Machine-learning estimates, not calculations

We ran ML-predicted hybrid DFT (HSE06) on S on N's site next to Zn on Si's site in β-Si3N4 (P63/m) and found that its binding energy (positive if they attract) (S_N(-1) + Zn_Si(-2) → S_N–Zn_Si(-3)) is -0.28 eV.

We ran ML-hybrid DFT (HSE06) on the germanium–vacancy pair in Si and found that its binding energy (positive if they attract) (Fermi level at mid-gap) is 0.43 eV.